Estimates for ideal, clean interfaces

1. Fm-3m Ag(110) on top of I4_1md TaP(101): ML-estimated r²SCAN+rVV10 ideal work of separation 1.98 J/m^2
2. P-31m Li2ZrF6(10-11) on top of P6_3/mmc InGaO3(10-10): ML-estimated r²SCAN+rVV10 ideal work of separation 0.55 J/m^2